ML-HSE06 hybrid DFT gives CuTa2O6 (copper(II) tantalate) (Pmn21) a predicted band-gap energy of 3.48 eV. ML-r2SCAN meta-GGA gives Sr2MgIn3 (P63/mmc) a Drude plasma frequency of 3.37 eV.